Predictions of a model fitted to DFT for possibly hypothetical materials.

crystal	functional	electron injection barrier [eV]
AlF3(11−20) (rhombohedral trifluoride type) with a Cd(0001) overlayer	ML-r2SCAN+rVV10 with HSE06 band edges	1.1
CdF2(110) (fluorite type) with a Co(0001) overlayer	ML-r2SCAN+rVV10 with HSE06 band edges	0.6
YVO4(110) (zircon type) with a Ta(110) overlayer	ML-r2SCAN+rVV10 with HSE06 band edges	0.4
Pt(111) on MgTiO3(10−14) (ilmenite structure)	ML-r2SCAN+rVV10 with HSE06 band edges	1.9